Machine-learning estimates, not calculations

Si, substitutional vanadium atom complexed with a substitutional tellurium atom
functional: surrogate HSE06 hybrid DFT
remark: shallow levels aren't counted
(+1/0) defect level below the bottom of the conduction band: 0.06 eV